Compound & Space group & System & Theory & Remark & Result \\
\hline
Ti$_{6}$AgHg & Pm$\bar{3}$ & - & ML-r²SCAN+rVV10 & - & ΔH$_{f}$ -0.05 eV atom⁻¹ \\
Rb$_{2}$UB$_{2}$O$_{7}$ & P2$_{1}$ & Rb-on-B antisite & an ML model of the study of a defect (r²SCAN, against HSE06's band edges, with one trapped carrier's self-interaction removed) & further charges may be stable & ΔE$_{f}$ of the defect at midgap under optimal growth conditions for its formation 3.52 eV \\
BaCa$_{2}$O$_{3}$ & Immm & Ca-site vacancy, in the growth that favours it most & ML-r²SCAN with HSE06 band edges & further charges may be stable & formation energy with the Fermi level at midgap 0.30 eV \\
CaPdTe (10$\bar{1}$3) & P6$_{3}$/mmc & - & ML-r²SCAN+rVV10 & - & workfunction 2.92 eV \\
Sc$_{4}$SiS$_{2}$ (103) & I4/mmm & - & ML-RPBE & - & RPBE-calculated hydrogen adsorption energy ΔE_H* -0.70 eV \\
BaHfSi3O9 & P-6c2 & (0001) surface, from the bulk band edges & ML-r2SCAN & - & ionization potential (IP) 3.81 eV \\
Ir7In8 & Pm-3m & (110) surface & ML-RPBE & - & *HCOO adsorption energy ΔE from RPBE -0.93 eV \\
Ag$_{5}$Ga$_{7}$ & Pmm2 & - & ML-r2SCAN & - & estimated bandgap energy 0.00 eV \\